{"compound": "amorphous GeTiOx (Ge:Ti = 88:12)", "method": "ML-hybrid DFT (HSE06)", "remark": "a learned potential made the glass", "predicted gap with tail states [eV]": 4.86}
{"compound": "amorphous Ge16Ga7S72Se5", "method": "ML-hybrid DFT (HSE06)", "remark": "a learned potential made the glass", "predicted band gap Eg excluding band-tail states [eV]": 2.71}
{"compound": "amorphous silicon scandium oxynitride (Si0.95Sc0.05O1.666N0.206)", "method": "ML-DFT (r2SCAN)", "remark": "a learned potential made the glass", "predicted gap with tail states [eV]": 3.87}
{"compound": "amorphous silicon aluminum oxynitride (Si0.95Al0.05O1.202N0.515)", "method": "ML-DFT (r2SCAN)", "remark": "a learned potential made the glass", "predicted gap with tail states [eV]": 3.84}
{"compound": "amorphous silicon magnesium scandium oxynitride (Si0.72Mg0.22Sc0.06O1.407N0.229)", "method": "ML-DFT (r2SCAN)", "remark": "a learned potential made the glass", "predicted gap with tail states [eV]": 3.62}
{"compound": "amorphous Al60Y21Sc19 oxynitride with 23% N", "method": "ML-hybrid DFT (HSE06)", "remark": "a learned potential made the glass", "predicted gap with tail states [eV]": 4.10}
{"compound": "amorphous As14Si18Ge11S57", "method": "ML-hybrid DFT (HSE06)", "remark": "a learned potential made the glass", "predicted band gap Eg excluding band-tail states [eV]": 2.90}
{"compound": "amorphous Si11Sb89", "method": "ML-hybrid DFT (HSE06)", "remark": "a learned potential made the glass", "predicted band gap Eg excluding band-tail states [eV]": 1.31}
{"compound": "amorphous silicon aluminum yttrium oxynitride (Si0.65Al0.3Y0.05O1.691N0.089)", "method": "ML-hybrid DFT (HSE06)", "remark": "a learned potential made the glass", "predicted gap with tail states [eV]": 5.26}
{"compound": "amorphous Se0.48Si0.22Sb0.17Ge0.13", "method": "ML-hybrid DFT (HSE06)", "remark": "a learned potential made the glass", "predicted band gap Eg excluding band-tail states [eV]": 1.91}
{"compound": "amorphous S0.61Ge0.34Si0.05", "method": "ML-r²SCAN+D3", "remark": "a learned potential made the glass", "predicted band gap Eg excluding band-tail states [eV]": 2.21}
{"compound": "amorphous Ta0.47Al0.38Si0.15O2.04", "method": "ML-DFT (r2SCAN)", "remark": "a learned potential made the glass", "predicted gap with tail states [eV]": 3.75}
{"compound": "amorphous As-Ga (40 at.% Ga, balance As)", "method": "ML-hybrid DFT (HSE06)", "remark": "a learned potential made the glass", "predicted band gap Eg excluding band-tail states [eV]": 1.99}
{"compound": "amorphous Te0.49Ge0.26S0.25", "method": "ML-hybrid DFT (HSE06)", "remark": "a learned potential made the glass", "predicted band gap Eg excluding band-tail states [eV]": 1.59}
{"compound": "amorphous Si59La22Ta19 oxide", "method": "ML-hybrid DFT (HSE06)", "remark": "a learned potential made the glass", "predicted gap with tail states [eV]": 5.40}
{"compound": "amorphous silicon scandium magnesium oxynitride (Si0.84Sc0.11Mg0.05O1.241N0.436)", "method": "ML-DFT (r2SCAN)", "remark": "a learned potential made the glass", "predicted gap with tail states [eV]": 3.33}
{"compound": "amorphous Se0.5Ge0.28Sb0.22", "method": "ML-r²SCAN+D3", "remark": "a learned potential made the glass", "predicted band gap Eg excluding band-tail states [eV]": 1.33}
{"compound": "amorphous silicon aluminum titanium oxynitride (Si0.77Al0.13Ti0.1O1.178N0.505)", "method": "ML-hybrid DFT (HSE06)", "remark": "a learned potential made the glass", "predicted gap with tail states [eV]": 3.26}
{"compound": "amorphous silicon aluminum oxynitride (Si0.72Al0.28O0.93N0.62)", "method": "ML-DFT (r2SCAN)", "remark": "a learned potential made the glass", "predicted gap with tail states [eV]": 3.65}
{"compound": "amorphous Se0.53Sb0.22Si0.19Te0.06", "method": "ML-r²SCAN+D3", "remark": "a learned potential made the glass", "predicted band gap Eg excluding band-tail states [eV]": 1.79}
{"compound": "amorphous Se0.71Si0.15Ga0.07S0.07", "method": "ML-r²SCAN+D3", "remark": "a learned potential made the glass", "predicted band gap Eg excluding band-tail states [eV]": 1.67}
{"compound": "amorphous Ta47Si33La20 oxynitride with 20% N", "method": "ML-hybrid DFT (HSE06)", "remark": "a learned potential made the glass", "predicted gap with tail states [eV]": 3.90}
{"compound": "amorphous Si0.83Sc0.17Ox", "method": "ML-DFT (r2SCAN)", "remark": "a learned potential made the glass", "predicted gap with tail states [eV]": 4.55}
{"compound": "amorphous S74Mg26 oxynitride with 39% N", "method": "ML-DFT (r2SCAN)", "remark": "a learned potential made the glass", "predicted gap with tail states [eV]": 3.04}